Machine-learning estimates, not calculations

[ML-estimated r2SCAN+rVV10] molybdenum disilicide (101)/InGaO3(10-10) interface (remark: this method failed a lab check: work of separation): work of separation = 1.6 J/m²
[ML-estimated r2SCAN+rVV10] hafnium(10-10)/ceria(111) interface (remark: this method failed a lab check: work of separation): work of separation = 2.9 J/m²